Neural-network predictions for possibly hypothetical materials

We ran ML-r2SCAN on the (001) surface of Yb3Zn3Bi4 (C2/c) and found that its adsorption energy of C by r2SCAN is 3.6 eV.

When the (100) surface of MgCu3 (Pm-3m) is calculated with an ML model of the study of adsorption in HSE06+D4 (starting from r2SCAN+rVV10's structures), the adsorption energy of CO by HSE06+D4 is -1.0 eV.

We ran ML-r2SCAN on the (112) surface of Sc3Pd12Sn (P4/mmm) and found that its adsorption energy of H by r2SCAN is -0.8 eV.

When the (021) surface of LiTi6N8 (P2_12_12) is calculated with ML-RPBE, the adsorption energy of H by RPBE is -0.7 eV.